Within ML-r2SCAN, the (110) MnHf2S4 surface in Fd-3m, cubic is found to have a surface energy γ of 0.83 J m-2.

Within ML-HSE06, LiScGe2O6 in Pbca is found to have an estimated band gap of 5.71 eV.